Machine-learning estimates, not calculations

| Formula | Theory | Remark | Interfacial work of separation [J m-2] |
|---|---|---|---|
| R-3m RbSmS2(10-14) on P-4m2 InGaSb2(100) [zincblende (110)] | ML-predicted r2SCAN+rVV10 | - | 0.48 |
| cubic NaBr(100) grown on rhombohedral RbTbSe2(10-11) | ML-predicted r2SCAN+rVV10 | - | 0.26 |
| Fm-3m Ag(110) on Fd-3m LaPt2(110) | ML-predicted r2SCAN+rVV10 | - | 2.12 |
| P6422 TaSi2(0001) on Pnma Pd3B(010) | ML-predicted r2SCAN+rVV10 | - | 3.74 |
| cubic RuAl(110) grown on hexagonal PdTe(10-10) | ML-predicted r2SCAN+rVV10 | - | 2.38 |
| orthorhombic Si2N2O(100) grown on rhombohedral ScBO3(10-11) | ML-predicted r2SCAN+rVV10 | - | 2.75 |
| Pm-3n Mo3Ga(110) on P63mc CdBr2(0001) | ML-predicted r2SCAN+rVV10 | this method failed a lab check: work of separation | 0.99 |
| Pnma SrZrO3(010) on I41/amd BaCu2O2(001) | ML-predicted r2SCAN+rVV10 | - | 2.45 |
| cubic LaSn3(100) grown on C15 YRh2(100) | ML-predicted r2SCAN+rVV10 | - | 2.81 |
| monoclinic CuAl(11-2) grown on cubic GeTe(100) | ML-predicted r2SCAN+rVV10 | this method failed a lab check: work of separation | 1.23 |
| hexagonal YGa2(10-11) grown on tetragonal Sn(100) | ML-predicted r2SCAN+rVV10 | - | 1.41 |
| kagome CoSn(0001) grown on orthorhombic ZrSi(010) | ML-predicted r2SCAN+rVV10 | - | 3.66 |
| tetragonal CrO2(100) grown on tetragonal Sn(101) | ML-predicted r2SCAN+rVV10 | - | 1.15 |
| P6422 TaSi2(0001) on P-3m1 SnS2(0001) | ML-predicted r2SCAN+rVV10 | this method failed a lab check: work of separation | 1.37 |
| Fm-3m AcH2(111) on Fd-3m LiGa(111) | ML-predicted r2SCAN+rVV10 | - | 1.29 |
| P63/mmc NiSb(10-11) on P6/mmm NbB2(11-20) | ML-predicted r2SCAN+rVV10 | - | 3.46 |